Surrogate-model predictions

With ML-r²SCAN+rVV10, we obtain for BaNb4O6(100) deposited on MgO(100) (remark: this method failed a lab check: work of separation) an interfacial work of separation of 2.58 J/m^2.
With ML-r²SCAN+rVV10, we obtain for MgPd(100) deposited on PtS(101) (remark: this method failed a lab check: work of separation) an interfacial work of separation of 2.26 J/m^2.
Calculations on ScSb(100) deposited on TmIn3(100) with ML-r²SCAN+rVV10 yield an interfacial work of separation of 1.26 J/m^2.
With ML-r²SCAN+rVV10, we obtain for Fm-3m Ca(100) on P-3m1 CaI2(0001) (remark: this method failed a lab check: work of separation) an interfacial work of separation of 0.18 J/m^2.
With ML-r²SCAN+rVV10, we obtain for LaZn5(10-10) deposited on CuS(0001) an interfacial work of separation of 2.34 J/m^2.
Calculations on TiSi2(010) [Fddd] deposited on BaPdS2(110) with ML-r²SCAN+rVV10 (remark: this method failed a lab check: work of separation) yield an interfacial work of separation of 1.13 J/m^2.
Calculations on HoTl(100) deposited on SrTl(100) with ML-r²SCAN+rVV10 yield an interfacial work of separation of 1.93 J/m^2.
Calculations on KHoS2(0001) deposited on BaS3(100) with ML-r²SCAN+rVV10 yield an interfacial work of separation of 0.51 J/m^2.
With ML-r²SCAN+rVV10, we obtain for the Ru(0001)/LaInO3(001) interface (remark: this method failed a lab check: a work of adhesion's change between two substrates) an interfacial work of separation of 2.05 J/m^2.
With ML-r²SCAN+rVV10, we obtain for Pd2B(010) deposited on Si(100) (remark: this method failed a lab check: work of separation) an interfacial work of separation of 2.66 J/m^2.
Calculations on In(110) deposited on CaMoO4(001) with ML-r²SCAN+rVV10 (remark: this method failed a lab check: work of separation) yield an interfacial work of separation of 0.39 J/m^2.
With ML-r²SCAN+rVV10, we obtain for P6/mmm HfB2(0001) on Fddd TiSi2(001) an interfacial work of separation of 4.62 J/m^2.
Calculations on YMg(110) deposited on YTaO4(010) with ML-r²SCAN+rVV10 (remark: this method failed a lab check: work of separation) yield an interfacial work of separation of 1.22 J/m^2.
Calculations on cubic TaN(100) deposited on BaAg2(121) with ML-r²SCAN+rVV10 yield an interfacial work of separation of 1.14 J/m^2.
Calculations on BaCeO3(001) deposited on cubic CuI(110) with ML-r²SCAN+rVV10 yield an interfacial work of separation of 0.87 J/m^2.
With ML-r²SCAN+rVV10, we obtain for the In(101)/YOF(0001) interface (remark: this method failed a lab check: a work of adhesion's change between two substrates) an interfacial work of separation of 0.31 J/m^2.